Neural-network predictions for real and hypothetical materials (not first-principles results):

We ran ML-DFT (r2SCAN) on Ni₈Pt₃B (space group Cm) and found that its estimated band gap is 0.00 eV. We ran ML-r²SCAN+rVV10 on the CuAu(101)–N-terminated antiperovskite-structured Ti₃AlN(001) interface (remark: this method failed a lab check) and found that its ideal work of separation (W_sep) is 2.64 J/m2.